Source of all values: a machine-learned model estimating the named method's output, not calculations or measurements. Some random noise has been added.

Method: surrogate r2SCAN; property: impurity-modified work of separation; structure: the La (111)-on-W-terminated WC (0001) interface carrying an amount of zirconium equivalent to 1.43 ML (remark: not checked against measurements); value: about 2.0 J/m2.
The relaxed film-substrate work of separation that surrogate r2SCAN+rVV10 assigns to Au (111) on SrO (001) with 6.1e14 atoms/cm² of carbon where the two meet (remark: this method failed a lab check: a work of adhesion's change between two substrates) is 0.3 J/m2.
Evaluating the work of separation (relaxed, with the impurity staying on whichever surface gives the lower energy) for Tl (0001) deposited over chlorine impurities at 1.3e15 cm⁻² on Ti-terminated Ti₂AlN (0001) (remark: this method has passed no lab check, and failed one on pairs that react) with surrogate r2SCAN+rVV10 gives 0.3 J/m2.
The relaxed separation energy per unit area obtained with surrogate r2SCAN for the interface between Pb (111) and B-terminated TaB₂ (0001) containing an amount of manganese equivalent to 1/4 ML (remark: not checked against measurements) is about 1.4 J/m2.
Using surrogate r2SCAN, we find that the relaxed separation work (lower of the values for leaving the impurity on the film or on the substrate) for an interface holding 0.63 ML of chlorine between Cu (111) and NiGe (210) (remark: not checked against measurements) is 0.90 J/m2.
Note on Ir (111) in contact with baddeleyite-structured HfO₂ (111) across an interface containing 4.1e14 chromium atoms per square centimetre (remark: not checked against measurements): relaxed separation work with surrogate r2SCAN is 1.0 J/m2.
Method: surrogate r2SCAN+rVV10; property: relaxed separation energy per unit area; structure: Ir (111) on baddeleyite-structured HfO₂ (111) with nitrogen at an areal density of 9.2 nm^-2 trapped beneath the film (remark: this method failed a lab check: a work of adhesion's change between two substrates); value: about 0.9 J/m2.
Here the relaxed adhesion energy (work per area to split the interface, minimized over which surface keeps the impurity) for Pd (001) on MoO₂ (1̄01) with an amount of aluminum equivalent to 0.45 ML trapped beneath the film (remark: this method has passed no lab check, and failed one on pairs that react) is given by surrogate r2SCAN+rVV10 as 2.2 J/m2.
For a system consisting of N-terminated Ta₂N (112̄1) covered first with an amount of hydrogen equivalent to 0.80 ML and then with Ag (111) (remark: not checked against measurements), the surrogate r2SCAN work of separation is about 0.7 J/m2.
We consider tetragonal zirconia-structured HfO₂ (101) coated with TiAl (101), with 5.6 atoms of fluorine per square nanometre at the boundary (remark: this method failed a lab check: a work of adhesion's change between two substrates), for which the surrogate r2SCAN+rVV10 relaxed work of separation (cost per unit area of detaching the film, with the impurity on the more favourable face) is 1.00 J/m2.
According to surrogate r2SCAN, the impurity-modified work of separation for V (110) bonded to La₂SiO₅ (1̄01) with magnesium impurities at 8.3e14 cm⁻² in between (remark: not checked against measurements) equals 0.9 J/m2.
For a system consisting of RuAl (110) on YOF (0001) with 0.19 ML of boron between them (remark: this method failed a lab check: a work of adhesion's change between two substrates), the surrogate r2SCAN+rVV10 relaxed separation energy per unit area is about 0.3 J/m2.
This section concerns Ag (111) on Si-terminated V₃Si (111) with 9.7e14 manganese atoms per square centimetre trapped beneath the film (remark: this method has passed no lab check, and failed one on pairs that react), whose separation energy per unit area (after relaxation, impurity kept on the side that minimizes the energy) in surrogate r2SCAN+rVV10 is 2.2 J/m2.
